Approximate values from a learned model.

[ML-r2SCAN] tetragonal Sr2MnGe4As2Pt (space group #115): largest on-site spin moment (sphere-integrated) = 3.8 μB
[ML-r2SCAN] orthorhombic Al2Cu3Sc (space group #44): largest on-site spin moment (sphere-integrated) = 0.3 μB
[ML-r²SCAN+U] monoclinic ordered HfMo0.5W0.5F6 (space group #12): largest on-site spin moment (sphere-integrated) = 1.8 μB
[ML-r²SCAN+U] orthorhombic V2Sr2O5 (space group #55): largest on-site spin moment (sphere-integrated) = 1.3 μB
[ML-r²SCAN+U] monoclinic CuGaLa2NaF12 (space group #6): largest on-site spin moment (sphere-integrated) = 0.8 μB
[ML-r2SCAN] V6NiTeIr3O12 (space group Cmm2): largest on-site spin moment (sphere-integrated) = 1.4 μB
[ML-r2SCAN] monoclinic InPt5Mn2 (space group #13): largest on-site spin moment (sphere-integrated) = 4.1 μB
[ML-r2SCAN] orthorhombic Ag4PdCe (space group #63): largest on-site spin moment (sphere-integrated) = 1.0 μB
[ML-r2SCAN] BaCr2Co2 (space group I4/mmm): largest on-site spin moment (sphere-integrated) = 2.6 μB
[ML-r2SCAN] hexagonal Cr5Sc12C15 (space group #189): largest on-site spin moment (sphere-integrated) = 1.0 μB
[ML-r2SCAN] Ti2PdMn3 (space group P4mm): largest on-site spin moment (sphere-integrated) = 3.5 μB
[ML-r2SCAN] orthorhombic Mo6W5Ta (space group #65): largest on-site spin moment (sphere-integrated) = 0.5 μB
[ML-r2SCAN] trigonal Pd6IrIn2Ca3Li2 (space group #156): largest on-site spin moment (sphere-integrated) = 0.4 μB
[ML-r²SCAN+U] monoclinic CoZnCaBaS2O2 (space group #5): largest on-site spin moment (sphere-integrated) = 2.3 μB
[ML-r2SCAN] UPdSi (space group P-6m2): largest on-site spin moment (sphere-integrated) = 2.3 μB
[ML-r2SCAN] PtCu(SO4)2 (space group P2): largest on-site spin moment (sphere-integrated) = 0.7 μB
[ML-r2SCAN] orthorhombic TiAu4Mn3 (space group #47): largest on-site spin moment (sphere-integrated) = 4.2 μB
[ML-r2SCAN] orthorhombic CoMgP (space group #62): largest on-site spin moment (sphere-integrated) = 0.6 μB
[ML-r2SCAN] tetragonal Al2MnAu (space group #123): largest on-site spin moment (sphere-integrated) = 3.5 μB
[ML-r²SCAN+U] Na2Cu3(PO4)2(OH)2 (space group C2/m): largest on-site spin moment (sphere-integrated) = 0.7 μB
[ML-r2SCAN] rhombohedral Ca2Cr10Sn3Ge2Ir12 (space group #146): largest on-site spin moment (sphere-integrated) = 2.7 μB
[ML-r²SCAN+rVV10] hexagonal Gd5As3 (space group #193): largest on-site spin moment (sphere-integrated) = 7.1 μB
[ML-r²SCAN+rVV10] orthorhombic Cr3V2Ra2Se2S8 (space group #25): largest on-site spin moment (sphere-integrated) = 2.7 μB
[ML-r2SCAN] Cu2V3TeS6 (space group Amm2): largest on-site spin moment (sphere-integrated) = 0.7 μB
[ML-r2SCAN] Gd5Pd2 (space group C2/c): largest on-site spin moment (sphere-integrated) = 7.2 μB
[ML-r²SCAN+U] AlTi2MnO6 (space group Aea2): largest on-site spin moment (sphere-integrated) = 4.1 μB
[ML-r2SCAN] Hf7Ga3Cu4O16 (space group P-3m1): largest on-site spin moment (sphere-integrated) = 0.2 μB
[ML-r2SCAN] tetragonal CuMn4Hf5 (space group #123): largest on-site spin moment (sphere-integrated) = 3.4 μB
[ML-r2SCAN] CoIn2 (space group Pnma): largest on-site spin moment (sphere-integrated) = 1.1 μB
[ML-r²SCAN+U] monoclinic GaMnMgI4F3 (space group #9): largest on-site spin moment (sphere-integrated) = 4.4 μB
[ML-r²SCAN+rVV10] Y2MnCo (space group R3m): largest on-site spin moment (sphere-integrated) = 3.1 μB
[ML-r2SCAN] orthorhombic Cu3TiLa4Se3SO4 (space group #19): largest on-site spin moment (sphere-integrated) = 0.7 μB